Estimates, from a fitted model

For each compound: ML-estimated volume per atom [Å³]; ML-estimated formation enthalpy [eV/at.]; ML-estimated thermal conductivity [W m⁻¹ K⁻¹]; ML-estimated modulus of compression [GPa]; ML-estimated modulus of rigidity [GPa]
Ti3B2: 11.97 -0.70 38 181 140
CaRhTiFeO$_{6}$: 10.60 -2.4 3.1 176 80
monoclinic Sm$_{2}$Nb$_{2}$C$_{3}$ (space group No. 12): 15.61 -0.63 15 150 80
triclinic B$_{4}$Li$_{6}$Ni$_{3}$O$_{12}$ (space group No. 2): 8.96 -2.3 5.5 93 54
Ca$_{3}$In$_{2}$Cl$_{2}$O$_{5}$: 15.73 -2.6 3.3 88 38
Cs3Na3InP3: 31.0 -0.54 0.72 23.3 11
K$_{4}$B$_{3}$: 33.8 0.07 21 12.8 5.5
Y$_{9}$HgW$_{3}$O$_{26}$: 12.72 -3.2 2.1 148 63
BaVF$_{6}$: 13.99 -3.5 1.4 50 25
H4Rh5PbI2NO: 15.28 -0.30 2.7 65 28
RhMn$_{2}$Si: 12.80 -0.47 9 166 79
CsSn$_{0.94}$Pd$_{0.06}$Cl$_{3}$: 34.0 -1.6 0.67 19.7 9
SrAg$_{2}$GeSe$_{4}$: 25.3 -0.77 0.51 40.6 15
monoclinic BaAlCuSi$_{2}$O$_{9}$ (space group No. 12): 13.93 -2.8 3.1 80 36
monoclinic Rb$_{0.08}$K$_{0.92}$SVO$_{6}$ (space group No. 14): 14.09 -2.0 1.9 34.5 21
Li$_{2}$FeNiF$_{7}$: 10.80 -2.7 3.0 68 37
RbH$_{2}$Pb$_{2}$Br$_{3}$O$_{2}$: 22.8 -1.2 0.50 18.5 9
K$_{3}$Ag$_{3}$Os$_{2}$Se$_{7}$: 25.9 -0.53 0.8 24.8 10
Tb$_{2}$S$_{3}$O$_{12}$: 14.26 -2.4 2.5 52 26
rubidium aluminum tungstate (RbAlW$_{2}$O$_{8}$): 16.86 -2.5 2.5 38.8 27
Si$_{7}$H$_{3}$NaO$_{9}$Bi: 14.97 -2.0 2.6 37.6 23
Ba$_{2}$MgAl$_{3}$: 29.4 -0.26 6.1 34.6 23
SrSn2Ni2: 21.0 -0.46 20 66 26
Tl$_{0.05}$K$_{0.95}$CrFO$_{3}$: 16.13 -2.0 1.4 22.3 10
AgCo$_{2}$S$_{2}$: 15.49 -0.34 6.5 83 38
Sc$_{9}$Ti$_{3}$O$_{2}$: 19.00 -1.0 3.5 88 46
GdFe$_{3}$Nd$_{4}$O$_{12}$: 12.47 -3.0 3.3 171 75
LaTbS$_{3}$: 23.7 -2.4 1.5 78 35
Ca2LaRuO6: 13.21 -2.7 2.3 129 59
H16Ga6O3: 12.42 -0.37 4.5 9.8 7.5
Cs2PdI4F2: 34.2 -1.4 0.59 14.0 5.9
triclinic LiTa$_{3}$PbO$_{9}$ (space group No. 2): 12.28 -2.8 1.6 127 70